Machine-learning estimates, not calculations

formula, symmetry, system, functional, result
Al2O3, R-3c, "Ru_int in charge state 0, corundum", surrogate HSE06, migration enthalpy 2.11 eV
SnO2, P42/mnm, "interstitial Ge atoms, q = 0, rutile", ML-estimated r2SCAN, rate-limiting migration barrier 0.81 eV
LiTaO3, R3c, "mobile interstitial Fe carrying total charge +3, rhombohedral", ML-predicted r2SCAN, kinetic barrier to long-range diffusion 1.91 eV
HfO2, Pca21, "Pd interstitial, q = +3, polar orthorhombic", surrogate r2SCAN, migration barrier 2.94 eV
3C-SiC, -, Mg atom at an interstitial site [+2], surrogate r2SCAN, migration barrier 2.37 eV
zinc-blende BAs, -, interstitial Zr atom carrying total charge +2, ML-r2SCAN, rate-limiting migration barrier 2.65 eV
tetragonal ZrO2, -, diffusing Cu interstitials in the 0 charge state, estimated HSE06, energy barrier for diffusion (excluding formation) 1.42 eV
zinc-blende ZnSe, -, Pd_int [+1], ML-r2SCAN, hopping barrier for long-range diffusion 0.24 eV
ZnS, -, "Ru interstitial with charge +1, zinc-blende", ML-predicted r2SCAN, diffusion barrier 0.81 eV
Ge, Fd-3m, "Te hopping via vacancies, diamond-cubic, on Ge's site, paired with a vacancy of Ge, charge +1", surrogate r2SCAN, hopping barrier for long-range diffusion 1.23 eV
AlAs, F-43m, "migration of interstitial Ta, zinc-blende, charge +2", ML-estimated HSE06, migration barrier 1.84 eV
anatase TiO2, -, Ge interstitial carrying total charge +2, estimated r2SCAN, migration enthalpy 1.11 eV
HfZrO4, Pc, "I_int^+1, ordered ferroelectric", ML-HSE06, migration enthalpy 1.16 eV
Mo, Im-3m, "Nb_Mo with a neighbouring V_Mo, bcc", surrogate r2SCAN, migration barrier 1.49 eV
In2O3, Ia-3, "interstitial W diffusion, bixbyite, charge +6", estimated r2SCAN, migration barrier 1.8 eV
ZnO, -, "Mn atom at an interstitial site carrying total charge +3, wurtzite", surrogate HSE06, hopping barrier for long-range diffusion 0.94 eV